A fitted model's guesses.

ML-r2SCAN with HSE06's shift run on a-Al33As7Se35Te25 (remark: a learned potential made the glass; this method failed a lab check) finished: predicted Tauc gap = 1.59 eV